Q: What does ML-r2SCAN give for AlAg2KF6 (R-3)?
A: The estimated change in band gap per unit volumetric strain is -0.32 eV.

Task: estimate the ML-r2SCAN+rVV10 result for Ca2GeP2 (Cmc21).
Answer: linear pressure coefficient of Eg -14 meV/GPa

Task: estimate the ML-r2SCAN+U and HSE06 result for Fe6SeF11 (Cm).
Answer: integrated intensity of the strongest infrared absorption band 657 km/mol

Q: What does ML-r2SCAN give for Pt2Pd5ScY2 (P4/mmm)?
A: The calculated density is 11.0 g/cc.

Q: What does ML-r2SCAN+rVV10 give for FeLaSb (P4/nmm)?
A: The rms band velocity at the Fermi level is 2.29 ×10⁵ m/s.

Task: estimate the ML-r2SCAN+U result for AgNi2GaCl8 (Cmmm).
Answer: volume per atom 22.5 Å³/atom

Q: What does ML-r2SCAN+rVV10 give for SiSbSe (Pbcm)?
A: The stiffness matrix element C11 is 45 GPa.

Q: What does ML-HSE06 give for ZrH2Te (R3m)?
A: The estimated lowest direct bandgap including spin-orbit interaction is 0.91 eV.

Task: estimate the ML-r2SCAN+U shifted to the HSE06 gap result for Np2Cs3OCl10 (C2/m).
Answer: Δn at 589 nm 0.36

Task: estimate the ML-r2SCAN shifted to the HSE06 gap result for In2GaF9 (Pm).
Answer: long-wavelength refractive-index anisotropy 0.0086

Task: estimate the ML-r2SCAN+rVV10 result for AlNiSrBa (R3m).
Answer: ε″ (interband, 0.75 eV) 34.5

Q: What does ML-r2SCAN+U give for CdAlP2O8 (P21/m)?
A: The mean vibrational frequency is 473 cm-1.

Task: estimate the ML-r2SCAN result for BiSr2LiSe (P21/m).
Answer: stiffness matrix element C44 23.6 GPa

Task: estimate the ML-r2SCAN result for Lu5VCo2 (P-4m2).
Answer: B/G ratio 2.34

Q: What does ML-r2SCAN give for Ga2TiMg3 (P4/mmm)?
A: The elastic anisotropy index Aᵁ is 1.28.

Q: What does ML-r2SCAN give for a (1 -1 1)-oriented InGeNbS5 surface (P-1) (from the bulk band edges)?
A: The electron affinity χ is 5.50 eV.